Task: estimate the ML-r2SCAN+rVV10 result for melt-quenched amorphous Zr17.5Al12.1Si3.9B2.1O64.3 (remark: a learned potential made the glass).
Answer: mean bond distance 1.97 angstrom

Task: estimate the ML-DFT-r2SCAN result for Co8MnSe8 (space group Fm-3m, cubic).
Answer: phonon free energy at 50 K 34 meV/atom

Q: What does ML-DFT-r2SCAN give for MnBa4Zn2Ga (space group P4/mmm, tetragonal)?
A: The Debye temperature θ_D is 179 K.

Task: estimate the ML-r2SCAN+rVV10 result for Rh(001) on YAlO3(010) (orthorhombic perovskite structure) (remark: this method failed a lab check).
Answer: adhesion work (no more than twice the surface energy of the metal) 2.3 J/m2